All results below come from a machine-learned surrogate that estimates what the named method would give; none is a calculation or measurement. Some random noise has been added.

For the pairwise binding energy of a complex of substitutional C and the Cu_Ge substitutional defect at nearest-neighbour separation in Ge (remark: all defects neutral), surrogate HSE06 yields 0.24 eV.
Our surrogate HSE06 estimate of the sequential binding energy (energy with which the preformed neutral cluster holds one further neutral interstitial) for a single H interstitial held at the dopant-decorated vacancy Ge3V in Si (Fd-3m) is 2.68 eV.
The surrogate HSE06 prediction for the binding energy (cost of moving the two defects far apart, all species neutral) of Zn at a site normally held by Ge and the Pd interstitial side by side in SiGe, ordered as zinc blende (the real alloy is random) is 2.0 eV.
The surrogate HSE06 data give the binding energy (separated minus paired, all defects neutral) for the 1NN complex of substitutional Au on the Si site with a single Si vacancy in SiGe, ordered as zinc blende (the real alloy is random) as 1.27 eV.
Q: What is the surrogate HSE06 neutral binding energy (referenced to the two isolated neutral defects, positive if pairing is favoured) for a defect pair in silicon with Hf at a site normally held by Si next to an extra W atom between lattice sites? A: 1.7 eV.
Note on the Pt_Ge substitutional defect with Be occupying one Ge site as its nearest neighbour in SiGe, ordered as zinc blende (the real alloy is random): neutral-pair binding energy (positive when the pair is more stable than its separate neutral parts) with surrogate HSE06 is 0.2 eV.
Q: What is the surrogate HSE06 incremental binding energy (separate cluster and interstitial minus the combined complex, all neutral) for a vacancy whose nearest neighbours include four Al in germanium with one Fe atom in an interstitial position attached? A: 2.0 eV.
According to surrogate HSE06, the total binding energy (energy released on assembling the neutral cluster from isolated neutral defects) for the vacancy-dopant cluster CBeV in silicon equals about 1.9 eV.
Going by surrogate HSE06, the association energy (energy released on pairing, with all species neutral) for one Zr atom in an interstitial position in the first coordination shell of Sb at a site normally held by Ge in SiGe (F-43m) should be 0.44 eV.
The entry for an interstitial Li atom added to the vacancy-dopant cluster N3V in Ge (remark: all defects neutral) records the surrogate HSE06 incremental interstitial binding energy as 2.43 eV.
Estimated binding energy (neutral pair relative to its separate neutral parts, positive if bound) for the nearest-neighbour pair of one O atom in an interstitial position and an extra Ta atom between lattice sites in silicon (surrogate HSE06): 0.2 eV.
Note that the surrogate HSE06 defect-pair binding energy for a pair of adjacent defects in SiGe comprising substitutional Au on the Ge site and the C_i defect (remark: all defects neutral) is 1.3 eV.
The surrogate HSE06 value of the neutral-pair binding energy for a complex of a single Cu interstitial and a substitutional vanadium atom at nearest-neighbour separation in Si is 0.9 eV.
Method: surrogate HSE06; property: full dissociation energy (cost of separating the cluster into a vacancy and individual dopants, all neutral); structure: a single Sn2SiV defect in Ge; value: 1.17 eV.
